Surrogate-model predictions

## orthorhombic Na2PtO2(011)/rhombohedral B(01-12) interface
ML-r2SCAN+rVV10 results
work of separation: 2.7 J/m²

## tetragonal Ta5Ge3(110)/cubic ZrO2(110) interface
ML-r2SCAN+rVV10 results
remark: this method failed a lab check: work of separation
work of separation: 2.7 J/m²

## cubic NbO(110)/cubic Laves phase PrMg2(100) interface
ML-r2SCAN+rVV10 results
work of separation: 2.5 J/m²

## hexagonal MoS2(0001)/cubic Li2S(110) interface
ML-r2SCAN+rVV10 results
work of separation: 0.3 J/m²

## Al(001)–NiGe(011) (MnP type) interface
ML-r2SCAN+rVV10 results
remark: this method has passed no lab check, and failed one on pairs that react
work of separation: 2 J/m²

## RuAl(110)–N-terminated MoN(11−20) (δ-MoN type) interface
ML-r2SCAN+rVV10 results
remark: this method has passed no lab check, and failed one on pairs that react
work of separation: 2.6 J/m²

## bcc Cr(110)/hexagonal Mg(0001) interface
ML-r2SCAN+rVV10 results
work of separation: 2.6 J/m²

## tetragonal NbP(101)/tetragonal AlInAs2(100) [zincblende (110)] interface
ML-r2SCAN+rVV10 results
remark: this method failed a lab check: work of separation
work of separation: 2 J/m²

## Ta(110) on PdCoO2(01−11) (delafossite structure)
ML-r2SCAN+rVV10 results
remark: this method has passed no lab check, and failed one on pairs that react
work of separation: 4.4 J/m²

## Sr(111)–Y2Si2O7(111) (thortveitite type) interface
ML-r2SCAN+rVV10 results
remark: this method failed a lab check: a work of adhesion's change between two substrates
work of separation: 0.9 J/m²

## P6/mmm TiB2(0001) on Cmcm Gd3NbO7(111)
ML-r2SCAN+rVV10 results
remark: this method failed a lab check: work of separation
work of separation: 2.9 J/m²

## I4/mmm HfH2(112) on P42/mnm GeO2(100)
ML-r2SCAN+rVV10 results
remark: this method failed a lab check: work of separation
work of separation: 2.4 J/m²

## rhombohedral Bi2Te2S(0001)/HfO2(010) (Pbca) interface
ML-r2SCAN+rVV10 results
work of separation: 0.4 J/m²

## orthorhombic Ag3Sn(001)/rhombohedral GeSb2Te4(0001) interface
ML-r2SCAN+rVV10 results
remark: this method failed a lab check: work of separation
work of separation: 0.5 J/m²

## La(001)–LiF(110) (rock salt type) interface
ML-r2SCAN+rVV10 results
remark: this method failed a lab check: a work of adhesion's change between two substrates
work of separation: 0.6 J/m²

## Pm-3m SrHg(100) on Fm-3m Pt(111)
ML-r2SCAN+rVV10 results
work of separation: 3.3 J/m²

## rhombohedral Ba3As2O8(0001)/trigonal MgBr2(0001) interface
ML-r2SCAN+rVV10 results
work of separation: 0.2 J/m²

## cubic CoGa(110)/cubic NiAl(111) interface
ML-r2SCAN+rVV10 results
work of separation: 3.2 J/m²

## orthorhombic GeSe(100)/hexagonal MnTe(10-12) interface
ML-r2SCAN+rVV10 results
work of separation: 0.4 J/m²

## tetragonal Bi2O2Te(101)/monoclinic BiS2(10-1) interface
ML-r2SCAN+rVV10 results
work of separation: 0.7 J/m²

## cubic SrZrO3(100)/cubic perovskite KMgH3(100) interface
ML-r2SCAN+rVV10 results
work of separation: 0.9 J/m²

## face-centered cubic Pt(111)/cubic Cs2GeF6(111) interface
ML-r2SCAN+rVV10 results
remark: this method failed a lab check: work of separation
work of separation: 0.3 J/m²

## TiN(001)–Y2SiO5(001) (X2 oxyorthosilicate type) interface
ML-r2SCAN+rVV10 results
remark: this method failed a lab check: a work of adhesion's change between two substrates
work of separation: 1 J/m²

## Fm-3m Co2FeAl(110) on P-6m2 WC(10-10)
ML-r2SCAN+rVV10 results
work of separation: 4.7 J/m²

## orthorhombic PdP2O6(010)/tetragonal Ca4As2O(101) interface
ML-r2SCAN+rVV10 results
work of separation: 1.3 J/m²

## tetragonal SrGa4(101)/tetragonal Ta3B2(100) interface
ML-r2SCAN+rVV10 results
work of separation: 3.5 J/m²

## Fm-3m Ni(100) on Pmmn TaNi3(010)
ML-r2SCAN+rVV10 results
work of separation: 4.5 J/m²

## L12-ordered CuAu3(100)/cubic Sc3InN(100) interface
ML-r2SCAN+rVV10 results
work of separation: 3 J/m²

## cubic TmAu(111)/trigonal MgBe2N2(0001) interface
ML-r2SCAN+rVV10 results
remark: this method failed a lab check: work of separation
work of separation: 1.3 J/m²

## cubic GaAs(100)/defect chalcopyrite ZnAl2Se4(100) interface
ML-r2SCAN+rVV10 results
work of separation: 1.3 J/m²

## monoclinic TaSe3(001)/3C-Ag(111) interface
ML-r2SCAN+rVV10 results
work of separation: 1 J/m²

## triclinic Bi4O7(100)/GaSe(0001) (P6_3/mmc) interface
ML-r2SCAN+rVV10 results
work of separation: 0.2 J/m²